* amorphous Sn75Ga14In8Zn3 oxide: ML-DFT-r2SCAN (remark: a learned potential made the glass) static dielectric constant ε$_{0}$ 14.4